Properties predicted by machine learning for materials that may not exist:

At the ML-r2SCAN+U level, Cs3Tc3O5 [I-4m2] (remark: without LO-TO splitting) shows a highest Γ-point phonon frequency of 811 cm^-1.
At the ML-r2SCAN+rVV10 with HSE06 band edges level, F-43m ZnS(110) on Fd-3m Ge(110) shows a valence band offset (film relative to the substrate) of -2.2 eV.